| Formula | Space group | Case | Functional | Remark | Result |
|---|---|---|---|---|---|
| trigonal MgO2H2 (0001)/monoclinic Zn3Mo2O9 (001) | - | - | ML-r2SCAN+rVV10 with HSE06 band edges | - | valence-band offset (MgO2H2 minus Zn3Mo2O9) -0.18 eV |
| Cs2AlMoO6 | Fm-3m, #225 | - | ML-HSE | - | estimated band gap 0.00 eV |
| Ti2ZrC3 | P-3m1, #164 | - | ML-GGA-PBEsol | - | ρ(300 K) 12.4 uOhm cm |
| Rb4CaCd3F12 | Im-3m | - | ML-r²SCAN | - | hole mass 1.24 m_0 |
| Sn2PdAlSi2 | Fmmm, #69 | - | ML-r²SCAN | - | shear modulus μ 24.9 GPa |
| SrNiAs2O7 | P21/c, #14 | - | ML-r2SCAN+U and HSE06 | - | high-frequency dielectric constant 3.03 |
| GaAl6Sb7 | R3, #146 | - | ML-HSE | - | estimated band gap 1.55 eV |
| Ru | P63/mmc, #194 | dilute Sc impurity | ML-r²SCAN | - | solution energy relative to the elemental solute -0.11 eV |
| Ba9Hg3Te4S8 | C2/m, #12 | - | ML-HSE | - | estimated band gap 2.12 eV |
| Sr3ZrO5 | C2, #5 | O_{i} | ML-r2SCAN with HSE06 band edges | further charges may be stable | (+/0) level relative to the valence band maximum 0.67 eV |
| AgLuTe2O8 | P2/c, #13 | - | ML-r²SCAN | - | total (electronic + ionic) dielectric constant 12.5 |
| Sr2Gd5O9 | P4/mmm | O migration by the interstitial mechanism, path: the easiest | ML-r2SCAN on a learned potential's paths | - | migration energy 0.87 eV |
| Bi93B7 glass (at.%) | - | - | ML-r²SCAN | a learned potential made the glass | density 7.81 g cm⁻³ |
| AlAs0.1875P0.625Sb0.1875/AlAs on a (001) InAs substrate | - | - | ML-HSE06 with spin–orbit coupling | this method failed a lab check | valence-band offset (AlAs0.1875P0.625Sb0.1875 minus AlAs) 0.13 eV |
| (La2O3)0.421(Al2O3)0.333(SiO2)0.246 glass | - | - | ML-r²SCAN | a learned potential made the glass | estimated band gap Eg including band-tail states 4.22 eV |
| (TiO2)0.453(Al2O3)0.163(HfO2)0.256(SiO2)0.128 glass | - | - | ML-r2SCAN with HSE06's shift | a learned potential made the glass; this method failed a lab check | estimated Tauc optical gap 4.30 eV |
| Rb9HoTe6 | I4/m | neutral Rb vacancy, Rb-rich | ML-r2SCAN+rVV10 | - | formation enthalpy 2.53 eV |
| Ba4GdY2FeO10 | Cmc21, #36 | - | ML-r2SCAN+U | - | hole mass 9.3 m_0 |
| La2Mo3O12 | Cmc21, #36 | La–Mo antisite pair, charge: 0 | ML-r²SCAN | - | swap energy ΔE_swap for two nearby atoms 4.55 eV |
| Ba2As7I | P21/m, #11 | (102) surface | ML-r²SCAN | - | surface formation energy 0.25 J m⁻² |
| L12 NbIr3 (100) contact to hexagonal CuScO2 (11-20) | - | - | ML-r2SCAN+rVV10 with HSE06 band edges | this method failed a lab check | Schottky barrier Φn 1.73 eV |
| β-Al0.75In0.25GaO3/β-Al0.75Ga1.25O3 on β-AlIn0.5Ga0.5O3(001) | - | - | an ML model of a dielectric-dependent hybrid with spin–orbit coupling | this method failed a lab check | valence-band offset (β-Al0.75In0.25GaO3 minus β-Al0.75Ga1.25O3) 0.00 eV |
| Tl5NpSe4 | C2/m, #12 | - | ML-HSE | - | estimated band gap 0.36 eV |
| Ga22Ge35Si13Se30 glass (at.%) | - | - | ML-r2SCAN+D3 | a learned potential made the glass | estimated band gap (tail states excluded) 1.52 eV |
| Hf5Si3/Si (110) Schottky junction, with segregated Al | - | - | ML-r2SCAN with HSE06 band edges | this method failed a lab check | Schottky barrier Φn 0.41 eV |
| Cr/Ge (111) Schottky junction | - | - | ML-r²SCAN | - | interfacial energy 1.29 J m⁻² |
| cubic LaTe (100) contact to tetragonal Cu2ZnGeSe4 (001) | - | - | ML-r2SCAN+rVV10 with HSE06 band edges | this method failed a lab check | Schottky barrier Φn 0.21 eV |
| Cr | P4132 | dilute Sr solute | ML-r²SCAN | - | solution energy relative to the elemental solute 5.59 eV |
| RuPd5Te | P4/mmm, #123 | (101) surface | ML-r²SCAN | - | vacuum work function 4.58 eV |
| K4CrSe4(VSe3)2 | P21/c, #14 | - | ML-r²SCAN | - | electron band mass 4.8 m_0 |
| MgMn2Se3 | Cmc21, #36 | - | ML-TASK | - | estimated band gap 3.50 eV |
| Cd2ZnSe3 | Imm2 | Cd vacancy | ML-HSE | further charges may be stable | (+/0) level relative to the valence band maximum 0.22 eV |